Estimates for ideal, clean interfaces

1. CoSi2(111)/Ag(111): ML-predicted r2SCAN+rVV10 ideal work of separation (W_sep) 2.27 J/m^2
2. Co2FeAl(100)/MoB(001): ML-predicted r2SCAN+rVV10 ideal work of separation (W_sep) 4.88 J/m^2
3. K2Te(110)/TiPtGe(110): ML-predicted r2SCAN+rVV10 ideal work of separation (W_sep) 1.09 J/m^2
4. CoAl(110) on SiC(110) (zinc blende structure): ML-predicted r2SCAN+rVV10 (remark: this method failed its lab check) separation work 3.05 J/m^2